ML-r²SCAN gives crystalline Hf3Al/ZrO2, interfacial oxygen 2 nm⁻² (remark: a learned potential made the glass; this method failed a lab check) an effective work function of 3.6 eV. ML-r²SCAN+rVV10 predicts that EuAg6TeCl6 (P-1) has a formation energy of -0.9 eV per atom.